# Properties predicted by machine learning (not calculations)

| crystal | space group | system | theory | result |
|---|---|---|---|---|
| La2YInN | P4/mmm | (221) surface | ML-r²SCAN | adsorption energy of NH3 by r2SCAN -1.05 eV |
| MnTi2Co3 | P4/mmm | (001) surface | ML-r²SCAN | adsorption energy of O by r2SCAN -2.52 eV |
| Hg2SiO4 | I-42m | (001) surface | ML-r²SCAN | adsorption energy of H by r2SCAN -0.68 eV |
| (10-12) La surface | P6<sub>3</sub>/mmc, hexagonal | - | ML-r²SCAN | adsorption energy of S by r2SCAN -3.86 eV |
| (010) Sb<sub>5</sub>GeTe<sub>4</sub> surface | Cmc2<sub>1</sub>, orthorhombic | - | an ML model of the study of adsorption in HSE06 (starting from r²SCAN's structures) | adsorption energy of OH by HSE06 0.65 eV |
| (110) CuMn surface | Pm-3m, cubic | - | ML-r²SCAN | adsorption energy of S by r2SCAN -2.12 eV |
| Zr8AlFe8Ge7 | P4/nmm | (111) surface | ML-RPBE | adsorption energy of CH3 by RPBE 0.06 eV |
| SrRhGa2 | Cmcm | (130) surface | ML-RPBE | adsorption energy of O by RPBE -0.93 eV |